Machine-learning estimates, not calculations

Q: What does estimated r²SCAN+rVV10 give for Nb3Au (110) on a tetragonal HfO2 (100) substrate (remark: this method failed a lab check: work of separation)?
A: The work of separation is 2.7 J/m².

Task: estimate the estimated r²SCAN+rVV10 result for Si (100) on a CuBr (110) substrate.
Answer: work of separation 1.6 J/m²

Task: estimate the estimated r²SCAN+rVV10 result for ThIr5 (10-10) on a CuSbS2 (001) substrate (remark: this method failed a lab check: work of separation).
Answer: work of separation 2.4 J/m²

Task: estimate the estimated r²SCAN+rVV10 result for the orthorhombic perovskite-type LaInO3 (001)–Ag (001) interface (remark: this method failed a lab check: a work of adhesion's change between two substrates).
Answer: work of separation 1 J/m²

Q: What does estimated r²SCAN+rVV10 give for Fm-3m TaC(100) on Ia-3 In2O3(100) (remark: this method failed a lab check: work of separation)?
A: The work of separation is 1.5 J/m².

Task: estimate the estimated r²SCAN+rVV10 result for Pt2Si (101) on a CuInS2 (101) substrate (remark: this method failed a lab check: work of separation).
Answer: work of separation 1.4 J/m²

Q: What does estimated r²SCAN+rVV10 give for Fm-3m NaCl(110) on Fm-3m ThO2(110)?
A: The work of separation is 0.9 J/m².

Q: What does estimated r²SCAN+rVV10 give for Sr2Nb5O9 (001) on a Ta2B (001) substrate?
A: The work of separation is 3.2 J/m².

Task: estimate the estimated r²SCAN+rVV10 result for Im-3m Nb(110) on P4/mmm MnPt(101).
Answer: work of separation 4.1 J/m²

Task: estimate the estimated r²SCAN+rVV10 result for CrO2 (101) on a ScB12 (111) substrate.
Answer: work of separation 3.3 J/m²

Q: What does estimated r²SCAN+rVV10 give for the scheelite-type HfGeO4 (001)–Mo (110) interface (remark: this method failed a lab check: a work of adhesion's change between two substrates)?
A: The work of separation is 2.4 J/m².

Q: What does estimated r²SCAN+rVV10 give for Cu3VS4 (110) on an YF3 (010) substrate?
A: The work of separation is 0.5 J/m².

Q: What does estimated r²SCAN+rVV10 give for Nb3Au (100) on a Cu2ZnSnS4 (100) substrate (remark: this method failed a lab check: work of separation)?
A: The work of separation is 3.1 J/m².

Task: estimate the estimated r²SCAN+rVV10 result for PdCoO2 (01-12) on a cubic SrZrO3 (100) substrate (remark: this method failed a lab check: work of separation).
Answer: work of separation 1.8 J/m²

Q: What does estimated r²SCAN+rVV10 give for SmSF (001) on an AlGaAs2 (100) [zincblende (110)] substrate?
A: The work of separation is 0.8 J/m².

Task: estimate the estimated r²SCAN+rVV10 result for V (110) on a V2O5 (001) substrate (remark: this method failed a lab check: work of separation).
Answer: work of separation 4.6 J/m²

Q: What does estimated r²SCAN+rVV10 give for Cmcm ZrGe2(010) on P21212 Pd7Se4(100)?
A: The work of separation is 2.9 J/m².

Task: estimate the estimated r²SCAN+rVV10 result for GdGaO3 (110) on a MgPdF6 (01-12) substrate.
Answer: work of separation 2.3 J/m²

Q: What does estimated r²SCAN+rVV10 give for SrY2O4 (100) on a RbLuS2 (0001) substrate?
A: The work of separation is 0.8 J/m².

Q: What does estimated r²SCAN+rVV10 give for the scheelite-type PbWO4 (101)–Nb (110) interface (remark: this method failed a lab check: a work of adhesion's change between two substrates)?
A: The work of separation is 1.1 J/m².

Q: What does estimated r²SCAN+rVV10 give for Ni3N (10-11) on a LaZn (110) substrate?
A: The work of separation is 3.6 J/m².

Task: estimate the estimated r²SCAN+rVV10 result for Nb3S4 (10-10) on a Ni3Si (110) substrate.
Answer: work of separation 2.6 J/m²

Task: estimate the estimated r²SCAN+rVV10 result for TiC (100) on a CsICl2 (10-11) substrate (remark: this method failed a lab check: work of separation).
Answer: work of separation 0.7 J/m²

Task: estimate the estimated r²SCAN+rVV10 result for CdTe (110) on an InP (110) substrate.
Answer: work of separation 0.5 J/m²

Q: What does estimated r²SCAN+rVV10 give for Ti2N (110) on a PdHg (101) substrate?
A: The work of separation is 3.3 J/m².

Task: estimate the estimated r²SCAN+rVV10 result for the rhombohedral trifluoride-type AlF3 (01−12)–Ag (001) interface (remark: this method failed a lab check: a work of adhesion's change between two substrates).
Answer: work of separation 0.3 J/m²

Q: What does estimated r²SCAN+rVV10 give for K2O (111) on an AlP (111)B substrate?
A: The work of separation is 0.5 J/m².

Task: estimate the estimated r²SCAN+rVV10 result for Ca (110) on a NbIr (110) substrate.
Answer: work of separation 2.3 J/m²

Task: estimate the estimated r²SCAN+rVV10 result for Pm-3m YMg(111) on P21/c MoO2(010).
Answer: work of separation 3.8 J/m²

Task: estimate the estimated r²SCAN+rVV10 result for the orthorhombic perovskite-type YAlO3 (100)–Sr (001) interface (remark: this method failed a lab check: a work of adhesion's change between two substrates).
Answer: work of separation 0.9 J/m²

Q: What does estimated r²SCAN+rVV10 give for OsAl2 (001) on an AgCd2GaS4 (100) substrate?
A: The work of separation is 1.5 J/m².

Q: What does estimated r²SCAN+rVV10 give for F-43m ScNiSb(100) on Fm-3m MgO(100)?
A: The work of separation is 0.9 J/m².